Surrogate-model predictions

Task: estimate the estimated r2SCAN+rVV10 result for Pm-3m ZrIr3(110) on P63/mmc InGaO3(11-20) (remark: this method failed a lab check: work of separation).
Answer: ideal work of separation (W_sep) 2.58 J/m^2

Task: estimate the estimated r2SCAN+rVV10 result for Cmcm ScGe₂(010) deposited on I4₁/amd TiO₂(112) (remark: this method failed a lab check: work of separation).
Answer: ideal work of separation (W_sep) 1.97 J/m^2